1. Al4ZnCdGe2As8 (R3), temperature: 300: ML-r2SCAN+rVV10 mean lattice thermal conductivity with one isotope of each element at 300 K by the Boltzmann equation in r2SCAN 15 W/(m K)